Learned estimates of DFT results for real and hypothetical materials (not simulated directly).

## Si₂OSe₃ [R3̄]
ML-r²SCAN+rVV10 results
shear modulus: 11.2 GPa